ML-r²SCAN gives the dilute limit of Ge doping in Zr in P63/mmc an enthalpy of solution from the pure element of -1.07 eV.
ML-r²SCAN predicts that a dilute Ba solute in Pt in P63/mmc has an enthalpy of solution from the pure element of 0.83 eV.
ML-r²SCAN predicts that Ba2Fe3Ni3 in Cm has an enthalpy of formation of 0.14 eV/atom.
ML-r²SCAN gives Mn2PdF6 in P-31m a CBM effective mass of 9.2 m0.